Output of a DFT surrogate (not simulated directly).

crystal  space group  system  functional  remark  result
zinc telluride  P6₄22  interstitial H  an ML model of the study of a defect (r2SCAN+rVV10, against HSE06's band edges)  further charges may be stable  defect formation energy for a midgap Fermi level, minimized over the allowed atomic chemical potentials 1.86 eV
BaAgAuF₆  C2  F monovacancy, in the growth environment that most promotes this defect  ML-r2SCAN with HSE06 band edges  further charges may be stable  defect formation energy at mid-gap 0.94 eV